ML estimates for possibly hypothetical materials:

Task: estimate the ML-r2SCAN result for Nb3GeTe6AuSe in R-3m.
Answer: imaginary part of the dielectric constant due to interband transitions at 0.5 eV 19

Task: estimate the ML-r2SCAN result for SrGe in Pnma.
Answer: imaginary part of the dielectric constant due to interband transitions at 0.5 eV 10

Task: estimate the ML-r2SCAN result for In3PbO6 in R-3.
Answer: imaginary part of the dielectric constant due to interband transitions at 0.5 eV 0.8

Task: estimate the ML-r2SCAN result for Nb3Ru2Au in P4/mmm.
Answer: imaginary part of the dielectric constant due to interband transitions at 0.5 eV 88

Q: What does ML-r²SCAN+rVV10 give for Sr3GeO in Pm-3m?
A: The imaginary part of the dielectric constant due to interband transitions at 0.5 eV is 8.

Task: estimate the ML-r2SCAN result for Sc14Ta7Ga21ReIr28 in P-4m2.
Answer: imaginary part of the dielectric constant due to interband transitions at 0.5 eV 33

Task: estimate the ML-r2SCAN result for Zr3AgTe2 in P42/nnm.
Answer: imaginary part of the dielectric constant due to interband transitions at 0.5 eV 35

Task: estimate the ML-r2SCAN result for Y3Ag2Se3 in P213.
Answer: imaginary part of the dielectric constant due to interband transitions at 0.5 eV 35

Task: estimate the ML-r2SCAN result for DyPt2Al2 in P4/nmm.
Answer: imaginary part of the dielectric constant due to interband transitions at 0.5 eV 82

Task: estimate the ML-r2SCAN result for PdPtNiGa in Pmmm.
Answer: imaginary part of the dielectric constant due to interband transitions at 0.5 eV 37

Task: estimate the ML-r2SCAN result for Sr2Mg3CuAu10 in Pmm2.
Answer: imaginary part of the dielectric constant due to interband transitions at 0.5 eV 88

Task: estimate the ML-r2SCAN result for Pt2VAl in Pnma.
Answer: imaginary part of the dielectric constant due to interband transitions at 0.5 eV 53